ML-r²SCAN predicts that the (100) surface plane of Ca3TiO5 in P4/mbm (from the bulk band edges) has an ionisation energy of 3.83 eV.
ML-HSE06 gives the (011) surface plane of C13H10CdFPO5 in P-1 (from the bulk band edges) an ionisation energy of 6.85 eV.
ML-r²SCAN predicts that the (11-22) surface plane of BaMgTe3RuO in P312 (from the bulk band edges) has an ionisation energy of 4.53 eV.
ML-r²SCAN predicts that the (110) surface plane of Na2AuAs in Cmcm (from the bulk band edges) has an ionisation energy of 3.11 eV.
ML-HSE06 gives the (001) surface of C12H17Cl2NO4 in P-1 (from the bulk band edges) an ionisation energy of 6.05 eV.
ML-HSE06 predicts that the (100) surface plane of C5H9NO in P21/c (from the bulk band edges) has an ionisation energy of 5.93 eV.
ML-r2SCAN+rVV10 predicts that the (010) surface plane of TlAgPuS3 in Cmcm (from the bulk band edges) has an ionisation energy of 4.58 eV.
ML-r²SCAN gives the (0001) surface plane of KAgHfF6 in P312 (from the bulk band edges) an ionisation energy of 5.72 eV.